Machine-learning estimates, not calculations

At the ML-estimated HSE06 level, the complex formed by interstitial Cr and a La-for-Zr substitution in monoclinic zirconium dioxide shows an E_bind (neutral defects, positive = bound) of 3.72 eV.